LaFe2 (Pmma)
functional: ML-r2SCAN
predicted electronic band gap: 0.00 eV

AuRbCsF<sub>6</sub> (Cm, no. 8)
functional: ML-r2SCAN
predicted electronic band gap: 1.17 eV

Cu4Al2Zn3 (P-3m1)
functional: ML-r2SCAN
predicted electronic band gap: 0.00 eV

PbCrO4 (P21/c)
functional: ML-r2SCAN
predicted electronic band gap: 2.14 eV